Machine-learning estimates, not calculations

1. ZrO2 (P21/c), Be substituting Zr and migrating via a Zr vacancy carrying total charge -6, monoclinic: estimated HSE06 migration barrier 1.84 eV
2. monoclinic HfO2, Re replacing a Hf atom next to an Y_Hf substitution: ML-estimated HSE06 (remark: shallow levels aren't counted) -1/-2 thermodynamic level (from VBM) 5.06 eV
3. 3C-SiC, Al on the C site paired with Ge substituting for C: ML-predicted HSE06 (remark: shallow levels aren't counted) +2/+1 level relative to the VBM 0.37 eV
4. α-quartz SiO2, K_i-Si_i complex: ML-predicted HSE06 (remark: shallow levels aren't counted) position of the 0/-1 level above the VBM 7.02 eV